Estimates for ideal, clean interfaces

According to ML-estimated r²SCAN+rVV10, KBr(100) [Fm$\bar{3}$m] covered by ZnCO$_{3}$(10$\bar{1}$4) [R$\bar{3}$c] has a work of separation of 0.37 J/m². At the ML-estimated r²SCAN+rVV10 level, LaInO$_{3}$(110) [Pnma] covered by Sn(101) [I4$_{1}$/amd] (remark: this method failed a lab check: work of separation) shows a work of separation of 0.95 J/m². At the ML-estimated r²SCAN+rVV10 level, Cs(110) [Im$\bar{3}$m] covered by Ni$_{3}$Se$_{2}$(10$\bar{1}$1) [R32] shows a work of separation of 0.9 J/m². At the ML-estimated r²SCAN+rVV10 level, MnTiO$_{3}$(01$\bar{1}$2) [R$\bar{3}$] covered by Fe$_{3}$Si(110) [Fm$\bar{3}$m] (remark: this method failed a lab check: work of separation) shows a work of separation of 1.47 J/m². According to ML-estimated r²SCAN+rVV10, Pm-3n W(100) on P6/mmm YB2(11-20) has a work of separation of 3.99 J/m². According to ML-estimated r²SCAN+rVV10, Nb$_{2}$AlC(10$\bar{1}$0) [P6$_{3}$/mmc] covered by Hf$_{5}$Si$_{3}$(10$\bar{1}$1) [P6$_{3}$/mcm] has a work of separation of 2.81 J/m². According to ML-estimated r²SCAN+rVV10, Ca$_{4}$Sb$_{2}$O(001) [I4/mmm] covered by NdPt$_{2}$(110) [Fd$\bar{3}$m] (remark: this method failed a lab check: work of separation) has a work of separation of 1.5 J/m². At the ML-estimated r²SCAN+rVV10 level, MnTiO$_{3}$(01$\bar{1}$2) [R$\bar{3}$] covered by Cu$_{3}$Ge(001) [Pmmn] (remark: this method failed a lab check: work of separation) shows a work of separation of 1.05 J/m². According to ML-estimated r²SCAN+rVV10, TaIrTe$_{4}$(001) [Pmn2$_{1}$] covered by Zr$_{3}$Te(101) [I$\bar{4}$] has a work of separation of 1.24 J/m². According to ML-estimated r²SCAN+rVV10, Er(10$\bar{1}$1) [P6$_{3}$/mmc] covered by PtSn$_{2}$(110) [Fm$\bar{3}$m] has a work of separation of 2.73 J/m². At the ML-estimated r²SCAN+rVV10 level, Ac(100) [Fm$\bar{3}$m] covered by Y$_{3}$Ge$_{5}$(011) [Fdd2] shows a work of separation of 2.39 J/m². According to ML-estimated r²SCAN+rVV10, MgGeP$_{2}$(101) [I$\bar{4}$2d] covered by TiN(100) [Fm$\bar{3}$m] (remark: this method failed a lab check: work of separation) has a work of separation of 0.92 J/m².